Machine-learning estimates, not calculations

copper (111)/tungsten trioxide (−101) interface
functional: ML-predicted r²SCAN+rVV10
remark: this method failed a lab check: a work of adhesion's change between two substrates
separation work: 0.81 J m⁻²

Ti3O (10-10) with a Pt2Ge (10-10) overlayer
functional: ML-predicted r²SCAN+rVV10
ideal work of separation (W_sep): 4.35 J m⁻²

Nb(110) on Si3N4(0001) (α-silicon nitride structure)
functional: ML-predicted r²SCAN+rVV10
remark: this method failed its lab check
separation work: 2.99 J m⁻²

cerium (001)/baddeleyite-structured zirconia (111) interface
functional: ML-predicted r²SCAN+rVV10
remark: this method failed a lab check: a work of adhesion's change between two substrates
separation work: 1.81 J m⁻²

zinc (0001)/cobalt disilicide (110) interface
functional: ML-predicted r²SCAN+rVV10
remark: this method has passed no lab check, and failed one on pairs that react
separation work: 2.07 J m⁻²

zirconium monogermanide (010) with a zirconium disilicide (021) overlayer
functional: ML-predicted r²SCAN+rVV10
ideal work of separation (W_sep): 2.49 J m⁻²

palladium (001)/YB-terminated yttrium diboride (11−21) interface
functional: ML-predicted r²SCAN+rVV10
remark: this method has passed no lab check, and failed one on pairs that react
separation work: 4.01 J m⁻²

silicon carbide (110) (F-43m) with a cubic hafnium oxide (111) overlayer
functional: ML-predicted r²SCAN+rVV10
ideal work of separation (W_sep): 2.25 J m⁻²

zirconium carbide (100) with a Ta2Se3 (10-1) overlayer
functional: ML-predicted r²SCAN+rVV10
ideal work of separation (W_sep): 0.96 J m⁻²

Cd(0001) on Ta-ended TaN(0001) (tungsten carbide structure)
functional: ML-predicted r²SCAN+rVV10
remark: this method has passed no lab check, and failed one on pairs that react
separation work: 3.07 J m⁻²

sodium oxide (111) with a FeNi3 (111) overlayer
functional: ML-predicted r²SCAN+rVV10
remark: this method failed a lab check: work of separation
ideal work of separation (W_sep): 0.67 J m⁻²

hafnium diselenide (0001) with a platinum (111) overlayer
functional: ML-predicted r²SCAN+rVV10
remark: this method failed a lab check: work of separation
ideal work of separation (W_sep): 1.01 J m⁻²